Estimated by a model fitted to DFT

4H-SiC (P63mc), vanadium (V, which isn't a vacancy) on Si's site next to interstitial Cr; estimated hybrid DFT (HSE06) (remark: shallow levels aren't counted); E(+1/0) - E_VBM 1.69 eV
polar orthorhombic hafnium oxide (Pca21), Sc incorporated on the Hf sublattice complexed with interstitial Ni; ML-estimated hybrid DFT (HSE06) (remark: shallow levels aren't counted); E(0/-1) - E_VBM 3.49 eV